Approximate values: calculated results with some random noise added.

At the approximate HSE06 level, the binding energy (neutral pair from neutral constituents, energy released on pairing) for the C-W pair (C_O–W_Hf) in ordered Hf0.5Zr0.5O2 (Pc, No. 7, alloy with ordered site occupancy) is 3.75 eV.
For reference, the approximate HSE06 binding energy (neutral pair from neutral constituents, energy released on pairing) for the Ca-Cl pair (Ca_Al–Cl_O) in α-Al2O3 is 8.4 eV.
The approximate HSE06 data give the binding energy (neutral pair from neutral constituents, energy released on pairing) for Al on Ge's site next to interstitial H in alpha-quartz GeO2 (P3121) as 5.45 eV.
Here the binding energy (neutral pair from neutral constituents, energy released on pairing) for the F-Sn pair (F_O–Sn_In) in InGaZnO4 (P2/m, No. 10, alloy with ordered site occupancy) is given by approximate HSE06 as -1.07 eV.
In the approximate HSE06 description of B on Be's site next to a vacancy of Be in wurtzite BeO (P63mc), the binding energy (neutral pair from neutral constituents, energy released on pairing) is 7.6 eV.
Estimated binding energy (neutral pair from neutral constituents, energy released on pairing) for the N-H pair (N_Ge–H_i) in Ge (approximate HSE06): about 2.04 eV.
For N on O's site next to interstitial H in α-quartz GeO2 (P3121), we find the approximate HSE06 binding energy (neutral pair from neutral constituents, energy released on pairing) to be 4.09 eV.
Method: approximate HSE06; property: binding energy (neutral pair from neutral constituents, energy released on pairing); structure: the Sn-Sn pair (Sn_C–Sn_C) in diamond (C) (remark: Sn_C–Sn_C(0) may not be converged); value: -4.68 eV.
Using approximate HSE06, we find that the binding energy (neutral pair from neutral constituents, energy released on pairing) for the Re-Se pair (Re_Mo–Se_S) in 2H-MoS2 (remark: the donor level of Re_Mo is probably too deep) is about -0.32 eV.
We report the approximate HSE06 binding energy (neutral pair from neutral constituents, energy released on pairing) for C on B's site next to Mg on B's site in BN (F-43m) as 5.58 eV.
With exchange and correlation described by approximate HSE06, the binding energy (neutral pair from neutral constituents, energy released on pairing) for the F-N pair (F_O–N_O) in Si2N2O (Cmc2_1, No. 36) (remark: the host may rearrange around F_O(0)) is 2.95 eV.
Note on the H-O pair (H_i–O_i) in monoclinic HfO2 (P2_1/c, No. 14): binding energy (neutral pair from neutral constituents, energy released on pairing) with approximate HSE06 is about 3.03 eV.
For F on O's site next to N on O's site in hexagonal La2O3 (P-3m1) (remark: a level of F_O(0) may be missing), approximate HSE06 gives the binding energy (neutral pair from neutral constituents, energy released on pairing) as 3.14 eV.
The entry for the C-Sr pair (C_O–Sr_Hf) in ordered Hf0.5Zr0.5O2 (Pc, No. 7, alloy with ordered site occupancy) records the approximate HSE06 binding energy (neutral pair from neutral constituents, energy released on pairing) as about 5.0 eV.
For the binding energy (neutral pair from neutral constituents, energy released on pairing) of a complex of a Si-on-C antisite and a substitutional vanadium impurity at the Si site in 4H-SiC, approximate HSE06 yields 0.6 eV.
Applied to the F-Sn pair (F_O–Sn_Zn) in ZnO, approximate HSE06 gives the binding energy (neutral pair from neutral constituents, energy released on pairing) as about 1.2 eV.
Approximate HSE06 puts the binding energy (neutral pair from neutral constituents, energy released on pairing) for Ti on Zr's site next to a vacancy of Zr in monoclinic ZrO2 (P21/c) (remark: the host may rearrange around Ti_Zr–v_Zr(0); Ti_Zr–v_Zr can rearrange into a lower defect; the host may rearrange around v_Zr(0); v_Zr can rearrange into a lower defect) at 0.28 eV.
Turning to the Ge-Sn pair (Ge_C–Sn_C) in diamond (C) (remark: Ge_C–Sn_C(0) may not be converged), the approximate HSE06 binding energy (neutral pair from neutral constituents, energy released on pairing) amounts to about -3.6 eV.
